Estimated by a model fitted to DFT

According to ML-predicted r2SCAN+rVV10, P63/mmc Mo2GaC(10-10) on Pnnm RuSb2(110) (remark: this method failed a lab check: work of separation) has a work of interfacial separation of 1.3 J/m^2.
At the ML-predicted r2SCAN+rVV10 level, Pm-3m Ni3Si(100) on Fm-3m TiC(100) shows a work of interfacial separation of 3.8 J/m^2.
According to ML-predicted r2SCAN+rVV10, the ZnSiN₂(010)/KMgF₃(110) interface has a work of interfacial separation of 0.8 J/m^2.
At the ML-predicted r2SCAN+rVV10 level, the Ca₂Ta₂O₇(110)/LiTa₃O₈(110) interface shows a work of interfacial separation of 1.2 J/m^2.
At the ML-predicted r2SCAN+rVV10 level, the InBi(001)/ScSi(001) interface shows a work of interfacial separation of 0.8 J/m^2.
At the ML-predicted r2SCAN+rVV10 level, the Sc₂O₃(110)/Pd(001) interface (remark: this method failed a lab check: a work of adhesion's change between two substrates) shows a work of separation (WoS) of 1.3 J/m^2.
At the ML-predicted r2SCAN+rVV10 level, the Sr₂ZnN₂(001)/SrCl₂(110) interface shows a work of interfacial separation of 0.5 J/m^2.
At the ML-predicted r2SCAN+rVV10 level, the LaCuO₃(011̄2)/Y₃Al₅O₁₂(100) interface (remark: this method failed a lab check: work of separation) shows a work of interfacial separation of 1.5 J/m^2.
According to ML-predicted r2SCAN+rVV10, Pnma Co2Si(100) on R-3m NaYS2(10-14) (remark: this method failed a lab check: work of separation) has a work of interfacial separation of 1.7 J/m^2.
According to ML-predicted r2SCAN+rVV10, the YH₂(111)/La₂O₂Se(0001) interface (remark: this method failed a lab check: work of separation) has a work of interfacial separation of 0.8 J/m^2.
At the ML-predicted r2SCAN+rVV10 level, the MoN(112̄0)/V₂AlC(0001) interface shows a work of interfacial separation of 5.2 J/m^2.
According to ML-predicted r2SCAN+rVV10, the Ti₅Se₄(100)/NbTe₄(100) interface has a work of interfacial separation of 0.6 J/m^2.
According to ML-predicted r2SCAN+rVV10, P42/m La2Pd2O5(110) on C2/m ZnV2O6(10-1) has a work of interfacial separation of 1.1 J/m^2.
According to ML-predicted r2SCAN+rVV10, the rutile-structured SiO₂(110)/RuAl(110) interface (remark: this method failed a lab check: a work of adhesion's change between two substrates) has a work of separation (WoS) of 1 J/m^2.
According to ML-predicted r2SCAN+rVV10, the Ru(101̄1)/cubic La(110) interface has a work of interfacial separation of 3.7 J/m^2.
At the ML-predicted r2SCAN+rVV10 level, the CuAl(101̄)/K₂MgH₄(001) interface (remark: this method failed a lab check: work of separation) shows a work of interfacial separation of 0.9 J/m^2.